{"formula": "tetragonal Bi2O2Se(112)/trigonal SiO2(10-10), lattice match 2", "xc": "ML-r2SCAN+rVV10 with HSE06 band edges", "band offset CBM(Bi2O2Se) − CBM(SiO2) [eV]": -4.14}
{"formula": "orthorhombic Cu2ZnSiS4(010)/hexagonal InGaO3(10-12)", "xc": "ML-r2SCAN+rVV10 with HSE06 band edges", "band offset CBM(Cu2ZnSiS4) − CBM(InGaO3) [eV]": 2.03}
{"formula": "B1 MgO(100)/M-GdNbO4(110)", "xc": "ML-r2SCAN+rVV10 with HSE06 band edges", "remark": "4f levels left out", "band offset CBM(MgO) − CBM(GdNbO4) [eV]": 1.91}
{"formula": "tetragonal RuIn3(100)/cubic Rb2TeCl6(100)", "xc": "ML-r2SCAN+rVV10 with HSE06 band edges", "band offset CBM(RuIn3) − CBM(Rb2TeCl6) [eV]": -0.31}
{"formula": "cubic Li2Se(110)/tetragonal MgF2(100)", "xc": "ML-r2SCAN+rVV10 with HSE06 band edges", "band offset CBM(Li2Se) − CBM(MgF2) [eV]": -0.54}
{"formula": "rhombohedral RbLaSe2(11-20)/cubic BaO(100)", "xc": "ML-r2SCAN+rVV10 with HSE06 band edges", "band offset CBM(RbLaSe2) − CBM(BaO) [eV]": 0.30}
{"formula": "trigonal MgAl2C2(10-11)/orthorhombic InGaN2(010) [wurtzite (10-10)]", "xc": "ML-r2SCAN+rVV10 with HSE06 band edges", "band offset CBM(MgAl2C2) − CBM(InGaN2) [eV]": 2.02}
{"formula": "orthorhombic InSbS3(001)/Bi2AsN(112) [P-4m2] [zincblende (110)], lattice match 2", "xc": "ML-r2SCAN+rVV10 with HSE06 band edges", "band offset CBM(InSbS3) − CBM(Bi2AsN) [eV]": 0.37}
{"formula": "cubic ZnAl2O4(110)/tetragonal Ga2AsP(100) [zincblende (110)], lattice match 2", "xc": "ML-r2SCAN+rVV10 with HSE06 band edges", "band offset CBM(ZnAl2O4) − CBM(Ga2AsP) [eV]": 1.04}
{"formula": "orthorhombic BaB2Se6(001)/cubic BaO(100)", "xc": "ML-r2SCAN+rVV10 with HSE06 band edges", "band offset CBM(BaB2Se6) − CBM(BaO) [eV]": -1.76}
{"formula": "orthorhombic SrCO3(001)/tetragonal CdZnTe2(100) [zincblende (110)]", "xc": "ML-r2SCAN+rVV10 with HSE06 band edges", "band offset CBM(SrCO3) − CBM(CdZnTe2) [eV]": 2.92}
{"formula": "cubic ZnS(100)/tetragonal BaSrTi2O6(100) [perovskite (110)]", "xc": "ML-r2SCAN+rVV10 with HSE06 band edges", "band offset CBM(ZnS) − CBM(BaSrTi2O6) [eV]": 1.61}
{"formula": "orthorhombic TlAgTe(001)/monoclinic As2Se3(010)", "xc": "ML-r2SCAN+rVV10 with HSE06 band edges", "band offset CBM(TlAgTe) − CBM(As2Se3) [eV]": -0.08}
{"formula": "zircon-type HfSiO4(110)/tetragonal SnO2(100)", "xc": "ML-r2SCAN+rVV10 with HSE06 band edges", "band offset CBM(HfSiO4) − CBM(SnO2) [eV]": 4.31}
{"formula": "trigonal Te(10-10)/orthorhombic RuP2(010)", "xc": "ML-r2SCAN+rVV10 with HSE06 band edges", "band offset CBM(Te) − CBM(RuP2) [eV]": 0.23}
{"formula": "NaCl-type NaI(100)/rhombohedral Ga2O3(01-12), lattice match 2", "xc": "ML-r2SCAN+rVV10 with HSE06 band edges", "band offset CBM(NaI) − CBM(Ga2O3) [eV]": 1.50}